Machine-learning estimates, not calculations

Compound & Space group & Case & Functional & Remark & Result \\
\hline
zinc blende ZnS & F-43m, cubic & carbon-calcium pair (C$_{\mathrm{i}}$–Ca$_{\mathrm{Zn}}$) & ML-HSE06 & shallow levels aren't counted & (0/−) defect level below the bottom of the conduction band 0.92 eV \\
monoclinic Ga$_2$O$_3$ & - & niobium-carbon pair (Nb$_{\mathrm{Ga}}$–C$_{\mathrm{O}}$) & estimated HSE06 & shallow levels aren't counted & (+/0) defect level below the bottom of the conduction band 1.58 eV \\